ML-DFT (r2SCAN) predicts that Sr2Ag3VS6 (space group C2/c, no. 15) has a static relative permittivity of 20. ML-DFT (r2SCAN) predicts that dysprosium hydroxide (space group P63/m, no. 176) has a static relative permittivity of 13. ML-DFT (r2SCAN) gives Pd2GeS4 (space group Pnma, no. 62) a static relative permittivity of 10. ML-r²SCANh predicts that cubic neodymium(III) oxide has a static relative permittivity of 14. ML-r²SCAN+U+rVV10 and HSE06 predicts that Cs9Cd2Fe7I15Br16 (space group Cm, no. 8) has a static relative permittivity of 7. ML-r²SCAN+U and HSE06 predicts that H23C24N2O4 (space group P-1, no. 2) has a static relative permittivity of 3.9. ML-HSE06+D3 gives ordered GeTe0.75S0.25 (space group P2/c, no. 13) a static relative permittivity of 139. ML-DFT (r2SCAN) predicts that LaTaHfO5(HfO3) (space group Pca21, no. 29) has a static relative permittivity of 29. ML-DFT (r2SCAN) gives BiVO4 (space group I4/mmm) a static relative permittivity of 63. ML-DFT (r2SCAN) predicts that Ba2Pa2O7 (space group Fd-3m) has a static relative permittivity of 20. ML-r²SCAN+U, with HSE06's ε∞ predicts that RbCr2S3O12 (space group Pnnm, no. 58) has a static relative permittivity of 7. ML-DFT (r2SCAN) predicts that CsTb2Zr2As3O15 (space group R-3c, no. 167) has a static relative permittivity of 12. ML-r²SCAN and HSE06 predicts that Cs16Rb8BiSb7O48 (space group Fm-3m, no. 225) has a static relative permittivity of 9. ML-r²SCAN+U and PBEsol+U gives BiIn3(BO3)4 (space group R-3c) a static relative permittivity of 14. ML-DFT (r2SCAN) gives SrSi4O9 (space group C2/m, no. 12) a static relative permittivity of 8. ML-DFT (r2SCAN) predicts that CrMoO6 (space group P21/c, no. 14) has a static relative permittivity of 11. ML-DFT (r2SCAN) predicts that YThO3I (space group R3, no. 146) has a static relative permittivity of 14. ML-r²SCANh gives GaB3O6 (space group Cc) a static relative permittivity of 4.5. ML-r²SCAN+U and HSE06 predicts that Zn5CoO6 (space group C2/m, no. 12) has a static relative permittivity of 19. ML-r²SCAN and r²SCAN+rVV10 predicts that Fr6AgH14Ru (space group Pnnm, no. 58) has a static relative permittivity of 8. ML-r²SCAN+U, with HSE06's ε∞ predicts that CoFe2V3(PO4)6 (space group P1) has a static relative permittivity of 11. ML-r²SCAN+U and HSE06 gives VGa6Sn7Se9O52 (space group P-1, no. 2) a static relative permittivity of 9. ML-DFT (r2SCAN) predicts that Ca8Se3SO4 (space group Fmmm, no. 69) has a static relative permittivity of 14. ML-r²SCAN and PBEsol+U predicts that ordered AlAs0.5P0.5 (space group R3m, no. 160) has a static relative permittivity of 10.